ML estimates for known or invented materials.

Formula  Symmetry  Method  Electronic dielectric constant
Ra₂CuFeO₃Se  P4/nmm  ML-HSE06  5.5